Estimated by a model fitted to DFT

According to ML-r²SCAN+rVV10, AgMg(110) on Zr-ended ZrB2(0001) (aluminium diboride structure) (remark: this method has passed no lab check, and failed one on pairs that react) has a work of separation of 2.75 J/m².
At the ML-r²SCAN+rVV10 level, a K3Bi(10-10)/CuInS2(101) junction shows a work of separation of 0.73 J/m².
At the ML-r²SCAN+rVV10 level, Pnma Cr3C2(101) on R-3m PdCoO2(01-12) shows a work of separation of 3.38 J/m².
According to ML-r²SCAN+rVV10, a Co2FeAl(110)/ZrAl3(101) junction has a work of separation of 3.35 J/m².
According to ML-r²SCAN+rVV10, a CuAu3(110)/ZrOS(110) junction (remark: this method failed a lab check: work of separation) has a work of separation of 1.28 J/m².
At the ML-r²SCAN+rVV10 level, P-3m1 SnS2(0001) on R-3 YI3(0001) shows a work of separation of 0.2 J/m².
According to ML-r²SCAN+rVV10, an Y3Ge5(010)/Ni(111) junction has a work of separation of 2.78 J/m².
According to ML-r²SCAN+rVV10, a PtSe2(0001)/MgB2(0001) junction has a work of separation of 1.2 J/m².
At the ML-r²SCAN+rVV10 level, a La(001) coating on Al2O3(100) (β-gallia structure) (remark: this method failed a lab check: a work of adhesion's change between two substrates) shows a work of separation of 0.59 J/m².
According to ML-r²SCAN+rVV10, a RuAl(110)/ScB12(110) junction has a work of separation of 4.75 J/m².
According to ML-r²SCAN+rVV10, Cmcm TaB(010) on Fd-3m Gd2Ti2O7(100) (remark: this method failed a lab check: work of separation) has a work of separation of 2.18 J/m².
According to ML-r²SCAN+rVV10, a Cu2SnTe3(010)/AgAlTe2(110) junction (remark: this method failed a lab check: work of separation) has a work of separation of 0.82 J/m².
According to ML-r²SCAN+rVV10, a TmMg(100)/Al(100) junction has a work of separation of 2.47 J/m².
At the ML-r²SCAN+rVV10 level, I4/mcm Co2B(101) on P63mc Ru7B3(11-20) shows a work of separation of 4.81 J/m².
At the ML-r²SCAN+rVV10 level, a Cu3Al(100)/cubic La(100) junction shows a work of separation of 2.47 J/m².
At the ML-r²SCAN+rVV10 level, a LaCd(100)/Ni2B(101) junction shows a work of separation of 3.63 J/m².
At the ML-r²SCAN+rVV10 level, a NaBr(100)/Mg2Sn(111) junction shows a work of separation of 0.42 J/m².
According to ML-r²SCAN+rVV10, a K2PtCl4(111)/AlN(10-10) junction has a work of separation of 0.67 J/m².
At the ML-r²SCAN+rVV10 level, Im-3m Nb(100) on I41/amd WB(001) shows a work of separation of 4.72 J/m².
According to ML-r²SCAN+rVV10, a tetragonal YSi2(101)/Cu2CdSiS4(010) junction (remark: this method failed a lab check: work of separation) has a work of separation of 0.98 J/m².
According to ML-r²SCAN+rVV10, a Ta2Ni(211)/Zr5Al3C(10-11) junction has a work of separation of 4.24 J/m².
At the ML-r²SCAN+rVV10 level, an InTe(111)/hexagonal MoS2(0001) junction (remark: this method failed a lab check: work of separation) shows a work of separation of 0.37 J/m².
According to ML-r²SCAN+rVV10, a ZrN(100)/TaP(001) junction has a work of separation of 5.41 J/m².
At the ML-r²SCAN+rVV10 level, P63/mmc Mg(0001) on Pnma PdSi(111) shows a work of separation of 2.08 J/m².